Tl2Nb6VBr18 in R-3, (02-21) surface, from the bulk band edges by ML-HSE06 => ionization energy 5.07 eV
Sr2SiTe2S2(001) surface in P21/m, monoclinic, from the bulk band edges by ML-r2SCAN+rVV10 => ionization energy 3.64 eV
FeCoO3(0001) surface in R-3, rhombohedral, from the bulk band edges by ML-r2SCAN+U => ionization energy 5.55 eV
CaUO4(010) surface in Pbcm, orthorhombic, from the bulk band edges by ML-r²SCAN => ionization energy 6.21 eV
KBeAmF6 in P21/m, (001) surface, from the bulk band edges by ML-r²SCAN => ionization energy 5.12 eV
Nd2ScRhO6(010) surface in P21/c, monoclinic, from the bulk band edges by ML-r²SCAN (remark: 4f levels left out) => ionization energy 5.08 eV
ScGaSiO5(100) surface in Pnnm, orthorhombic, from the bulk band edges by ML-HSE06 => ionization energy 8.51 eV
BaNaScTe3(001) surface in P21/m, monoclinic, from the bulk band edges by ML-r2SCAN+rVV10 => ionization energy 4.32 eV
SrSnSe2(10-10) surface in P63/m, hexagonal, from the bulk band edges by ML-HSE06 => ionization energy 4.40 eV
PdHf2O6(010) surface in P21/c, monoclinic, from the bulk band edges by ML-HSE06 => ionization energy 8.33 eV
Sm3O3(PO4) in P21/c, monoclinic, (010)-oriented surface, from the bulk band edges by ML-r²SCAN (remark: 4f levels left out) => ionization energy 5.65 eV
SbPS3 in Pnma, (101) surface, from the bulk band edges by ML-HSE06 => ionization energy 6.01 eV
LaHfSbO6(2-1-12) surface in P312, trigonal, from the bulk band edges by ML-r²SCAN => ionization energy 7.29 eV
NaFe2S3(100) surface in P21/m, monoclinic, from the bulk band edges by ML-r²SCAN => ionization energy 5.15 eV
NiPt3O6(201) surface in Pbam, orthorhombic, from the bulk band edges by ML-HSE06 => ionization energy 6.31 eV
ordered Cd0.5Zn0.5Se(101) surface in Pnma, orthorhombic, from the bulk band edges by ML-r²SCAN => ionization energy 5.85 eV
Ni3MnO4 in I4/mmm, (112) surface, from the bulk band edges by ML-HSE06 => ionization energy 4.77 eV
Lu2GeO5 in P21/c, (10-1) surface, from the bulk band edges by ML-r²SCAN => ionization energy 7.09 eV
Sr2V2O7(001) surface in P-1, triclinic, from the bulk band edges by ML-r²SCAN => ionization energy 6.71 eV
C16H12CuN8(31-3) surface in C2/c, monoclinic, from the bulk band edges by ML-r²SCAN => ionization energy 6.01 eV
Na7SrSc7Cu2Se16(001) surface in P-1, triclinic, from the bulk band edges by ML-HSE06 => ionization energy 4.20 eV
LaNiBi(110) surface in F-43m, cubic, from the bulk band edges by ML-r²SCAN => ionization energy 3.31 eV
Ti2YO5(11-3) surface in C2/c, monoclinic, from the bulk band edges by ML-HSE06 => ionization energy 4.46 eV
Zn2SnS4(110) surface in P21/c, monoclinic, from the bulk band edges by ML-r2SCAN+rVV10 => ionization energy 6.65 eV